Task: estimate the ML-DFT (r2SCAN) result for beryllium on top of hafnium silicate, with 4.5 interfacial O atoms per nm² (remark: a learned potential made the glass; this method failed a lab check).
Answer: effective work function (EWF) 3.9 eV

Task: estimate the ML-DD-RSH-CAM result for a Li-on-Ca substitution in CaS₄Sc₂ in Pnma (remark: further charges may be stable).
Answer: transition level ε(0/-) measured from the VBM 0.1 eV

Task: estimate the ML-DFT (r2SCAN) result for AuMg on top of zirconia (remark: a learned potential made the glass; this method failed a lab check).
Answer: effective work function (EWF) 3.7 eV

Task: estimate the ML-r2SCAN+rVV10 result for C2/c Ta2O5(100) on R-3c AlF3(0001), fit 2 (remark: this method failed a lab check).
Answer: ideal work of separation (W_sep) 1.5 J m⁻²